Approximate values: calculated results with some random noise added.

The conduction band offset Ec(top layer) − Ec(bottom layer) for MoSi2N4 on GeS, according to approximate r2SCAN+rVV10 with HSE06 band edges, is about -0.35 eV.
Q: What is the approximate r2SCAN+rVV10 with HSE06 band edges conduction band offset Ec(top layer) − Ec(bottom layer) for MoSeS on Mo0.5W0.5S2? A: about -0.7 eV.
What does approximate r2SCAN+rVV10 with HSE06 band edges give for the conduction band offset Ec(top layer) − Ec(bottom layer) of PtSeTe on HfSeS (remark: unreliable, as it has next to no gap)? about 1.51 eV.
Modelling a WSi2N4/hafnium diselenide van der Waals heterostructure with approximate r2SCAN+rVV10 with HSE06 band edges, one finds that the conduction band offset Ec(top layer) − Ec(bottom layer) is about 1.63 eV.
With the approximate r2SCAN+rVV10 with HSE06 band edges functional, the conduction band offset Ec(top layer) − Ec(bottom layer) for a PtSeS/tungsten disulfide van der Waals heterostructure works out to -0.59 eV.
The conduction band offset Ec(top layer) − Ec(bottom layer) obtained with approximate r2SCAN+rVV10 with HSE06 band edges for a platinum disulfide/PtTeSe van der Waals heterostructure is about 0.09 eV.
What does approximate r2SCAN+rVV10 with HSE06 band edges give for the conduction band offset Ec(top layer) − Ec(bottom layer) of an In2Se3-down/In2Se3-up van der Waals heterostructure (remark: unreliable, as it has next to no gap)? about 1.2 eV.
Q: What is the approximate r2SCAN+rVV10 with HSE06 band edges conduction band offset Ec(top layer) − Ec(bottom layer) for a WTeSe/MoxW1−xTe2 (x = 0.5) van der Waals heterostructure? A: 0.0 eV.
For a lanthanum oxychloride/gallium(II) sulfide van der Waals heterostructure, approximate r2SCAN+rVV10 with HSE06 band edges gives the conduction band offset Ec(top layer) − Ec(bottom layer) as 1.16 eV.
